Properties predicted by machine learning for known or invented materials (not first-principles results)

AgSbSe2 in C2/c, Se on Sb's site by ML-r²SCAN with HSE06 band edges (remark: further charges may be stable) => charge-state transition level (0/-1) under the CBM 0.77 eV
BaMoO$_{4}$ in I4$_{1}$/a by ML-r²SCAN => hole DOS mass m$_{dh}$ 9.6 mₑ
P21/c La2Si2O7(011) on Pnma NdGaO3(001), fit 2 by ML-r²SCAN+rVV10 => interface dipole barrier -2.23 eV
Ba8In17Bi7Sb in P-4m2 by ML-r²SCAN+rVV10 => interband imaginary permittivity ε″ at 1 eV 29.2
Hg$_{16}$CuTi$_{15}$O$_{48}$ in P1 by ML-r²SCANh => magnetic polarization J 0.016 T
Ge$_{13}$H$_{14}$Y$_{4}$OW in P$\bar{1}$ by ML-r²SCAN+rVV10 shifted to the HSE06 gap => ideal solar cell efficiency η (thickness L = 0.5 μm, direct absorption) 20.2 %
Ba3NiRu2O9 in P-3m1 by ML-r²SCAN+U => Debye temperature from the mean phonon frequency 580 K
Ta$_{2}$W$_{2}$C$_{3}$ in C2/m by ML-r²SCAN => 44 component of the elastic stiffness tensor in Voigt notation 170.0 GPa
Fe$_{67}$H$_{33}$ glass (at.%, 1.854 g/cm3) by ML-r²SCAN+rVV10 (remark: a learned potential made the glass) => average distance between bonded atoms 2.262 Å
Ba$_{2}$SnGe$_{2}$ in Cmmm by ML-r²SCAN => energy of cohesion 3.68 eV per atom
BaZn$_{2}$(PO$_{4}$)$_{2}$ in P2$_{1}$/c, K at the Ba position (K$_\text{Ba}$), under the most favorable growth conditions for the defect by ML-r²SCAN with HSE06 band edges (remark: further charges may be stable) => formation energy (charge -1, Fermi level at VBM) 2.74 eV
Ca$_{2}$IrMn$_{16}$ in P$\bar{6}$ by ML-r²SCAN => interband imaginary permittivity ε″ at 1 eV 34.7
Zr$_{2}$Au$_{4}$Al$_{3}$ in Cmce by ML-r²SCAN => 12 component of the elastic stiffness tensor in Voigt notation 108 GPa
Nd$_{3}$Ni$_{2}$Sn$_{7}$ in Cmmm by ML-r²SCAN => mean imaginary part of the interband dielectric function from 800 to 2500 nm 45.0
NaAlSi$_{2}$O$_{6}$ in C2/c by ML-r²SCAN => intensity of the strongest IR band 1222 km/mol
IrIn$_{2}$ in Pnma by ML-r²SCAN => predicted band gap including spin-orbit coupling 0.00 eV
Zr$_{6}$Zn$_{22}$Ga$_{3}$Co in Pmn2$_{1}$ by ML-r²SCAN => minimum unscreened plasma energy over polarizations 2.02 eV
Rh$_{5}$NiAl$_{4}$ in P4/mmm by ML-r²SCAN => interband imaginary permittivity ε″ at 0.75 eV 35.8
CaMn$_{3}$O(PO$_{4}$)$_{3}$ in P2$_{1}$/m by ML-r²SCAN+U => logarithmic volume derivative of the magnetic moment 0.18
NaAgAu$_{2}$Ti$_{2}$O$_{6}$ in C2/m, for T = 300 K by ML-r²SCAN => phononic part of the thermal conductivity 6.0 W m⁻¹ K⁻¹
Y$_{2}$Pd$_{4}$ZnAu$_{3}$ in P$\bar{4}$m2 by ML-r²SCAN => highest plasma frequency ω$_{p}$ in any direction 4.41 eV
BaVRuGe2 in I-4m2 by ML-r²SCAN => abs(P(E$_{F}$)) 9.5 %
Pu$_{2}$TlBr$_{2}$ in P$\bar{3}$m1 by ML-r²SCAN+rVV10 (remark: probably metallic, and in good metals electrons carry most of the heat) => minimum lattice thermal conductivity 0.272 W m⁻¹ K⁻¹
CaSeO$_{4}$ in P2$_{1}$/c by ML-r²SCAN => vibrational contribution to the free energy at 100 K 69.7 meV atom⁻¹